Surrogate-model predictions for known or invented materials:

Calculations on the (101) surface of Be₇Cd₃₁Ga₂Te₄₀ (No. 1) with ML-r²SCAN yield a surface energy of 0.30 J/m2. Calculations on the (101) surface of BiO₇TlY₂ (No. 5) with ML-r²SCAN yield an ionization potential of 6.24 eV. With ML-r²SCAN, we obtain for disodium hexafluoroiridate (No. 162) an electron effective mass of 30 m_e. Calculations on the V impurity in Ni at T = 650 K with ML-r²SCAN yield a free energy of segregation to grain boundaries of -0.19 eV. Calculations on a film of a-Nb₀.₉Hf₀.₁O₂.₁N₀.₂₃ on gallium nitride with ML-r2SCAN with hybrid band edges (remark: a learned potential made the glass; this method failed a lab check) yield an electron barrier of 0.60 eV. With ML-r²SCAN, we obtain for NaO₁₀P₃Zn₂ (No. 60) a shear modulus of 33.2 GPa. Calculations on amorphous Hf78Ge19Fe3 oxide with ML-r²SCAN (remark: a learned potential made the glass) yield a static dielectric constant of 16.5. Calculations on the (-121) surface of Rb2BaPbSb2 (P-1) with ML-r2SCAN+rVV10 yield an ionization potential of 2.74 eV.